formula & symmetry & system & functional & remark & result \\
\hline
cubic LuPd (110)/tetragonal InBi (001) stack & - & - & ML-r²SCAN+rVV10 & this method failed a lab check & work of separation 1.4 J/m² \\
nickel palladium phosphide (Ni5PdP2) & No. 71 & - & ML-r²SCAN+rVV10 & - & bulk modulus 209 GPa \\
BiSnF7 & P21/c & at 300 K & ML-r²SCAN & - & isotopically pure lattice thermal conductivity 1.2 W/(m K) \\
cesium rubidium potassium bromide (Cs2Rb3KBr6) & No. 12 & - & ML-HSE06 & - & estimated band gap 5.5 eV \\
B4CaO8Zn & No. 60 & - & ML-r²SCAN and HSE06 & - & electronic permittivity 2.7 \\
Fm-3m TaN(100) on Fm-3m CaS(100) & - & - & ML-r²SCAN+rVV10 & this method failed a lab check & work of separation 0.8 J/m² \\
cesium lithium tin sulfide (CsLiSnS3) & No. 12 & - & ML-r²SCAN+rVV10 & - & hole mass 2.2 m_e \\
BeO4SiZn & No. 161 & - & ML-r²SCAN & - & mean electron mass 0.5 m_e \\
Ga & Fm-3m & dilute Fe solute & ML-r²SCAN & - & heat of solution from its element 0.3 eV \\
ScPd2P2 & I4/mmm & neutral P vacancy, P-rich & ML-r²SCAN & - & defect formation energy 1.2 eV \\
K5V2CoO9 & P21/m & - & ML-r²SCAN+U and HSE06 & - & electronic permittivity 2.9 \\
rutile-structured GeO2 (110)/Be (0001) interface & - & - & ML-r²SCAN+rVV10 & this method failed a lab check & work of separation 1.4 J/m² \\
Cd2SeTe (001) contacted by RhSi & - & - & ML-r²SCAN & - & interface energy 1.3 J/m² \\
hafnium palladium oxide (HfPd2O4) & No. 217 & - & ML-PBEsol & - & static permittivity 20 \\
amorphous SiN:H (87 at.% Si, 5 at.% N and 8 at.% H, 2.154 g/cm3) & - & - & ML-r²SCAN+rVV10 & a learned potential made the glass & formation energy 0.2 eV/atom \\
Ca0.5Pb0.5HfO3/NaSbO3 interface (substrate: Ba0.5Pb0.5Zr0.5Ge0.5O3(001)) & - & - & an ML model of a dielectric-dependent hybrid + SOC & this method failed a lab check & electron barrier from the first layer into the second -3.2 eV \\